crystal	symmetry	system	method	remark	result
interface of AlxGa1−xAs (x = 0.8125) with GaAs on AlAs(001)	-	-	ML-HSE06+SOC	this method failed a lab check	VBO (Al0.8125Ga0.1875As − GaAs) -0.49 eV
Ba2ZnGe2O7	No. 113	Ni_Zn	ML-HSE06	further charges may be stable	E(0/-) - E_VBM 4.96 eV
Co5Ir4	I4/mmm	(411) surface	ML-BEEF-vdW, on RPBE's structures	-	ΔE_ads of H* (DFT, BEEF-vdW) -0.43 eV
Ir	No. 225	isolated Sr solute atom	ML-r2SCAN	-	solution energy referenced to the solute's elemental chemical potential 3.53 eV
GaN channel with an amorphous Ti0.7Dy0.3O1.59N0.18 dielectric	-	-	ML-r²SCAN with hybrid band edges	a learned potential made the glass; this method failed a lab check; 4f levels left out	conduction-band offset ΔEc (barrier for electrons) 0.64 eV
YIr2 on InGaAs2(001)	-	-	ML-r2SCAN	-	interfacial energy σ 0.35 J/m²
MgCN2	No. 166	V_N	ML-HSE06	further charges may be stable	E(+/0) - E_VBM 4.08 eV
Zr3Ga3Bi2Sb2IrRh4	No. 2	-	ML-r2SCAN	-	hole eff. mass 0.69 m_e
Cs2AsBr5	No. 107	-	ML-r²SCAN+rVV10	-	hole eff. mass 2.18 m_e
TiAuBi2	No. 99	-	ML-r2SCAN	-	bulk resistivity at room temperature 36.7 uOhm cm
InGa2Hf3Se9	No. 162	(0001) face	ML-r²SCAN+rVV10	-	γ_surf 0.11 J/m²
Sr6HfO8	No. 225	-	ML-r2SCAN	-	mean linear CTE at 300 K 10.7 ×10⁻⁶ K⁻¹
Ru5Ir	No. 8	-	ML-r2SCAN	-	elastic shear modulus 214 GPa
CrMnPt6	No. 123	-	ML-r2SCAN	-	mean linear CTE at 300 K 9.8 ×10⁻⁶ K⁻¹
single-layer HfS2 contacted by Mo(110)	-	-	ML-r²SCAN+rVV10	-	rigid work of separation 2.07 J/m²
interface of SrZrxTi1−xO3 (x = 0.5) with LaScO3 on BaSnO3(001)	-	-	an ML model of a dielectric-dependent hybrid+SOC	this method failed a lab check	VBO (SrZr0.5Ti0.5O3 − LaScO3) -0.06 eV